Machine-learning estimates, not calculations

Formula & Theory & Remark & Result \\
\hline
AgMg(110) on TaN-ended TaN(0001) (ε-TaN structure) & ML-r²SCAN+rVV10 & this method has passed no lab check, and failed one on pairs that react & work of separation (WoS) 2.32 J/m^2 \\
Pm-3m ZrIr3(100) on P21/c Ca3WO6(001) & ML-r²SCAN+rVV10 & this method failed a lab check: work of separation & work of interfacial separation 2.53 J/m^2 \\
Na$_{3}$AgO$_{2}$(110) on top of SrS(100) & ML-r²SCAN+rVV10 & - & work of interfacial separation 0.64 J/m^2 \\
P63mc BeO(10-10) on I-42m Ag2ZnSnS4(110) & ML-r²SCAN+rVV10 & - & work of interfacial separation 0.37 J/m^2 \\
cubic CdSe(110) on top of MgB$_{4}$(101) & ML-r²SCAN+rVV10 & - & work of interfacial separation 1.36 J/m^2 \\
PtCoO$_{2}$(0001) on top of Na$_{2}$HgO$_{2}$(001) & ML-r²SCAN+rVV10 & this method failed a lab check: work of separation & work of interfacial separation 1.18 J/m^2 \\
MgCO$_{3}$(10−14) (calcite structure)/Pd(111) interface & ML-r²SCAN+rVV10 & this method failed a lab check: a work of adhesion's change between two substrates & work of separation (WoS) 0.66 J/m^2 \\
Fm-3m Au(110) on Cmcm YGe3(010) & ML-r²SCAN+rVV10 & - & work of interfacial separation 3.11 J/m^2 \\
NiB(010) on top of RuGa$_{2}$(111) & ML-r²SCAN+rVV10 & this method failed a lab check: work of separation & work of interfacial separation 2.49 J/m^2 \\
YAg(111) on top of VTc(111) & ML-r²SCAN+rVV10 & - & work of interfacial separation 3.39 J/m^2 \\
GaS(0001) on top of CaCrO$_{4}$(110) & ML-r²SCAN+rVV10 & - & work of interfacial separation 0.25 J/m^2 \\
ErSb(100) on top of Cr$_{3}$C$_{2}$(001) & ML-r²SCAN+rVV10 & - & work of interfacial separation 2.45 J/m^2 \\
Cu$_{2}$GeTe$_{3}$(010) on top of Pd$_{4}$S(110) & ML-r²SCAN+rVV10 & - & work of interfacial separation 1.84 J/m^2 \\
I41/a SrZnF4(001) on P21/c La2Si2O7(011) & ML-r²SCAN+rVV10 & - & work of interfacial separation 1.14 J/m^2 \\
AlTi$_{4}$N$_{3}$(0001) on top of tetragonal GeO$_{2}$(101) & ML-r²SCAN+rVV10 & this method failed a lab check: work of separation & work of interfacial separation 5.95 J/m^2 \\
ZnO$_{2}$H$_{2}$(101) on top of LiCl(100) & ML-r²SCAN+rVV10 & - & work of interfacial separation 0.4 J/m^2 \\
TaSi$_{2}$(10-10) on top of LaSn$_{3}$(100) & ML-r²SCAN+rVV10 & - & work of interfacial separation 2.2 J/m^2 \\
P63/mmc Hf(10-11) on Pm-3m Ti3AlN(100) & ML-r²SCAN+rVV10 & - & work of interfacial separation 3.63 J/m^2 \\
Bi(01-12) on top of VB$_{2}$(10-12) & ML-r²SCAN+rVV10 & - & work of interfacial separation 2.26 J/m^2 \\
KMgF$_{3}$(110) (cubic perovskite structure)/Ca(111) interface & ML-r²SCAN+rVV10 & this method failed a lab check: a work of adhesion's change between two substrates & work of separation (WoS) 0.63 J/m^2 \\
Cmcm FeAl6(111) on Fm-3m Al(110) & ML-r²SCAN+rVV10 & - & work of interfacial separation 1.79 J/m^2 \\
Cu3Au(111) on HfSiO4(101) (zircon structure) & ML-r²SCAN+rVV10 & this method failed a lab check: a work of adhesion's change between two substrates & work of separation (WoS) 1.06 J/m^2 \\
Pm-3m NdCd(100) on Pm-3m ScAl3(100) & ML-r²SCAN+rVV10 & - & work of interfacial separation 2.17 J/m^2 \\
LaCu$_{2}$(0001) on top of Ni$_{2}$Ge(101) & ML-r²SCAN+rVV10 & - & work of interfacial separation 2.75 J/m^2 \\